Machine-learning estimates for known or invented materials (not first-principles results).

a tetragonal YSi2(103) contact on Mg2Ge(110) was studied in ML-r²SCAN+rVV10 with HSE06 band edges (remark: this method failed a lab check), where its hole injection barrier equals 0.27 eV.
a HfSiS(001) contact on RbGaS2(103) [I-42d] was studied in ML-r²SCAN+rVV10 with HSE06 band edges (remark: this method failed a lab check), where its hole injection barrier equals 1.82 eV.
Within ML-r²SCAN+rVV10 with HSE06 band edges, a Ti5Te4(110) contact on Sr3SiO(100) (remark: this method failed a lab check) is found to have a hole injection barrier of -0.06 eV.
Pm-3m NiAl(110) on P63mc CdSe(11-20) was studied in ML-r²SCAN+rVV10 with HSE06 band edges (remark: this method failed a lab check), where its hole injection barrier equals 1.56 eV.
an Ir(110) contact on Ba3GeO(010) was studied in ML-r²SCAN+rVV10 with HSE06 band edges (remark: this method failed a lab check), where its hole injection barrier equals -0.25 eV.
a BaAg2(011) contact on Bi2Te3(0001) was studied in ML-r²SCAN+rVV10 with HSE06 band edges (remark: this method failed a lab check), where its hole injection barrier equals 1.03 eV.
a PaAs(100) contact on SnNb2O6(100) was studied in ML-r²SCAN+rVV10 with HSE06 band edges (remark: this method failed a lab check), where its hole injection barrier equals 2.08 eV.
Fm-3m InTe(100) on Pnma Ca3AsN(100) was studied in ML-r²SCAN+rVV10 with HSE06 band edges (remark: this method failed a lab check), where its hole injection barrier equals 0.18 eV.